Estimates, from a fitted model

For each compound: ML-estimated volume per atom [Å^3]; ML-estimated bulk modulus K [GPa]; ML-estimated melting point [K]; ML-estimated formation enthalpy [eV per atom]
Cs3H12C12I, 14.24 11 560 -0.11
SiNa2H6C4O2F6, 11.03 17 460 -1.5
CsCoBr3, 31.1 16 810 -1.3
Ca2MgSO6, 11.53 110 1700 -2.8
TiMo2H12Br2C4O2 (P2_1/c, No. 14), 11.98 16 540 -0.49
Cs2Dy4Ag4S9, 24.3 53 1400 -1.6
Ba3O9TbZn2 (P6_3/mmc, No. 194), 14.78 110 1700 -2.5
Tb6ZnBr10, 30.6 27 1200 -1.8
Ag6Se2IO8F (Fm-3m, No. 225), 15.56 50 800 -0.58
Cs2HgGe3S8, 28.0 20 910 -0.75
Hf0.7Zr0.3N1.2, 11.28 230 3000 -1.9
La0.6Tm0.4AsO4, 13.27 130 1800 -2.7
BeCdGe2N4, 11.04 190 1700 -0.43
Zr2Cr8As2SO2F12, 13.75 80 1400 -2.4
Hf2S2NI, 22.6 43 1800 -1.7
La2Co2I, 25.7 46 1300 -0.66